Estimates, from a fitted model

Columns: ML-estimated elastic constant C11 [GPa]; ML-estimated formation enthalpy [eV atom⁻¹]; ML-estimated Debye temperature θ_D [K]
Al0.372In0.558B2: 410 0.04 556
Zn2CF5: 76 -2.20 325
Ni0.08Ag0.92: 150 0.05 234
Rh0.6Mo0.4: 460 -0.22 449
AlCl0.1F2.9: 110 -3.87 609
Nb2Ba4O9: 120 -3.17 303
manganese disilicide: 330 -0.28 729
SrCrF3: 140 -3.26 353
TiB12: 450 -0.23 1082
Cd2Si: 110 0.02 273
Ru0.2Cu0.8: 210 0.13 328
Br3N: 13 0.20 121
europium(III) bromide: 42 -2.03 149
cesium hexabromoselenate: 19 -1.08 125
GeNi5: 260 -0.20 412
Co29Pr3Ge4B10 (P4/nmm): 280 -0.33 444
Al3CsF10: 100 -3.81 420
NiCe4P: 71 -0.70 189
InZrV: 170 -0.29 308
TaNiCo (Fm-3m): 320 -0.26 372
Mg3Ni2: 120 -0.13 395
Co0.97Fe0.03 (Fm-3m): 250 0.01 463
Be0.142Ga0.3635Cu2.9492Si0.5453: 190 -0.10 353
Fe0.21Mn0.79: 160 -0.04 424